Machine-learning estimates for possibly hypothetical materials

amorphous In42Mg39Sn15Al4 oxide by ML-r2SCAN+rVV10 (remark: a learned potential made the glass) → per-atom formation energy -2.19 eV atom⁻¹